Estimated by a model fitted to DFT

- TiRe(100)/TbAs(100) interface: surrogate r²SCAN+rVV10 work of separation 3 J/m²
- TaN(10-11) (P-62m)/ZrMo2(100) interface: surrogate r²SCAN+rVV10 work of separation 4.2 J/m²
- Ag(100)/CoAl(111) interface: surrogate r²SCAN+rVV10 work of separation 2.7 J/m²
- TbZn(100)/HfS3(001) interface: surrogate r²SCAN+rVV10 (remark: this method failed a lab check: work of separation) work of separation 3 J/m²